Rough figures, taken from calculations and perturbed at random

## HfO2 [Pca21], Si on Hf's site next to Ti on Hf's site
approximate HSE results
E_b for neutral defects (energy cost of separating the pair): 0.22 eV